Surrogate-model predictions for possibly hypothetical materials.

Compound & Symmetry & Case & Method & Remark & ε(0/1+) − E$_v$ [eV] \\
\hline
LaBiTc$_2$O$_{10}$ & Pc & Bi vacancy & ML-r2SCAN with HSE06 band edges & further charges may be stable & 1.41 \\
Zn6SeS5 & C2/m & Se on S's site & ML-r2SCAN with HSE06 band edges & further charges may be stable & 0.01 \\
LiBiTiO$_4$ & P2$_1$/c & Si atom occupying a Ti lattice site & ML-DFT-HSE06 & further charges may be stable & 0.59 \\
Mg$_5$ZnO$_6$ & C2/m & Pt atom occupying a Mg lattice site & ML-DFT-HSE06 & further charges may be stable & 2.94 \\
C$_{20}$H$_{14}$O$_2$ & P-1 & S atom occupying an O lattice site & ML-r2SCAN+rVV10 with HSE06 band edges & further charges may be stable & 0.25 \\
FeBi$_2$Te$_6$S$_2$ & C2/c & Te self-interstitial & ML-DD-RSH-CAM & further charges may be stable & 0.52 \\
zinc diarsenide & P2$_1$/c & Si atom occupying an As lattice site & ML-DFT-HSE06 & further charges may be stable & 0.01 \\
Mg$_2$CdS$_3$ & Fdd2 & vanadium atom occupying a Mg lattice site & ML-DFT-HSE06 & further charges may be stable & 2.17 \\
CdAlON & Pca2$_1$ & antisite O on the N sublattice & ML-r2SCAN with HSE06 band edges & further charges may be stable & 2.36 \\
lanthanum oxyselenide & P-3m1 & vanadium atom occupying a La lattice site & ML-r2SCAN with HSE06 band edges & further charges may be stable & 1.62 \\
Tl$_2$CaUSe$_4$ & P2/m & F atom occupying a Se lattice site & ML-DD-RSH-CAM & further charges may be stable & 1.20 \\
dibarium silicide & Pnma & H interstitial & ML-DFT-HSE06 & further charges may be stable & 0.31 \\